# A fitted model's guesses for real and hypothetical materials (not calculations)

| compound | functional | remark | estimated band gap including tail states [eV] |
|---|---|---|---|
| melt-quenched amorphous Si₀.₉₅Y₀.₀₅O₁.₉₇₅ | ML-HSE | a learned potential made the glass | 6.3 |